To the reader: each result here is what a machine-learned model estimates the named functional would give, not a calculation or measurement. Some random noise has been added.

For a Ru interstitial next to a Ta interstitial in cubic cadmium telluride, the surrogate HSE06 hybrid DFT E_bind for neutral defects (isolated defects minus complex) is 3.5 eV.
Note that the surrogate r2SCAN meta-GGA work of separation (relaxed separated slabs minus the joined interface, per unit area, with the impurity on its preferred side) for Ir(111) on Pt-terminated PtCoO₂(0001) (delafossite type) with a sheet density of 4.2e14 boron atoms per cm² trapped beneath the film (remark: not checked against measurements) is about 4.8 J m⁻².
The short answer is that the surrogate HSE06 hybrid DFT complex binding energy (energy cost of separating the pair) for neutral pair from neutral constituents for N_i-Na_i in α-germanium is about 1.5 eV.
If you need the relaxed film-substrate work of separation for an overlayer of Ag(001) on Mo₂N(001) (anti-anatase type) with 0.89 ML of hydrogen at the buried interface (remark: this method has passed no lab check, and failed one on pairs that react), surrogate r2SCAN+rVV10 gives 1.7 J m⁻².
